| Formula | Symmetry | Method | Atomization energy per atom [eV atom⁻¹] |
|---|---|---|---|
| GaMgY₂ | P4/mmm, No. 123 | ML-DFT (r2SCAN) | 3.60 |
| CZSiS | I-42m, No. 121 | ML-r²SCAN+rVV10 | 4.04 |
| Zr₂NiS₄ | Fd-3m, No. 227 | ML-DFT (r2SCAN) | 5.54 |
| Sc2TaZr5Re | I4mm | ML-DFT (r2SCAN) | 5.80 |
| La2WN4 | Fd-3m | ML-DFT (r2SCAN) | 6.26 |
| Li₃Hf₂ | C2/m, No. 12 | ML-DFT (r2SCAN) | 3.40 |
| BaIr2F11 | Ibam | ML-DFT (r2SCAN) | 4.01 |
| MgP₂Se₄ | Fd-3m, No. 227 | ML-DFT (r2SCAN) | 2.97 |
| GaNi₄Sb₈Os₄W₇ | Pmn2₁, No. 31 | ML-DFT (r2SCAN) | 5.49 |
| YBaGe₃ | Cmcm, No. 63 | ML-DFT (r2SCAN) | 4.22 |
| Mg12CuIn3 | P4/mmm | ML-DFT (r2SCAN) | 2.04 |
| V₃Pd₄Cr₂ | C2/m, No. 12 | ML-DFT (r2SCAN) | 4.34 |
| CoRh2O4 | C2/m | ML-DFT (r2SCAN) | 4.78 |
| Sc2Mn2Al3Ir2Pd | R-3m | ML-DFT (r2SCAN) | 5.16 |
| Pt5ZnGe | P4/mmm | ML-DFT (r2SCAN) | 5.21 |
| Ag₂TeI₆ | R-3, No. 148 | ML-r²SCAN+rVV10 | 2.20 |
| MoSc₃S₆ | P2₁/c, No. 14 | ML-r²SCAN+rVV10 | 5.53 |
| Ge₈H₃₄Co₄N₄O₁₈P₆ | P-1, No. 2 | ML-r²SCAN+rVV10 | 3.84 |
| Zr₂Te₃Se | P6₃/mmc, No. 194 | ML-r²SCAN+rVV10 | 4.86 |
| Li3Sr2Ge5 | Ibam | ML-DFT (r2SCAN) | 3.25 |
| Al₂HgSe₂Te₂ | C2, No. 5 | ML-r²SCAN+rVV10 | 3.28 |
| C₁₄H₂₈N₂O₄ | P-1, No. 2 | ML-r²SCAN+rVV10 | 4.39 |
| GdGaSn2 | P4/mmm | ML-DFT (r2SCAN) | 3.77 |
| Ta₂Mn₂Lu | P31m, No. 157 | ML-DFT (r2SCAN) | 5.35 |